Estimated by a model fitted to DFT

## Ti(10-11)/CaAl4O7(100)
surrogate r²SCAN+rVV10 results
remark: this method failed a lab check: work of separation
work of separation (WoS): 1.81 J m⁻²

## TaB2(10-12)/tetragonal GeO2(100)
surrogate r²SCAN+rVV10 results
remark: this method failed a lab check: work of separation
work of separation (WoS): 2.08 J m⁻²

## TbAs(100)/IrO2(101)
surrogate r²SCAN+rVV10 results
work of separation (WoS): 2.32 J m⁻²

## Ba(110)/C49-structured TiSi2(010) stack
surrogate r²SCAN+rVV10 results
remark: this method has passed no lab check, and failed one on pairs that react
interfacial cleavage energy: 1.83 J m⁻²

## HfS3(001)/FeGa3(101)
surrogate r²SCAN+rVV10 results
work of separation (WoS): 1.18 J m⁻²

## ZnSb2O6(100)/Mg2SiO4(100)
surrogate r²SCAN+rVV10 results
work of separation (WoS): 1.75 J m⁻²

## Y2BiO2(001)/Rb2HgO2(101)
surrogate r²SCAN+rVV10 results
remark: this method failed a lab check: work of separation
work of separation (WoS): 1.26 J m⁻²

## Pnma CsPbBr3(010) on Amm2 KNbO3(100)
surrogate r²SCAN+rVV10 results
work of separation (WoS): 0.56 J m⁻²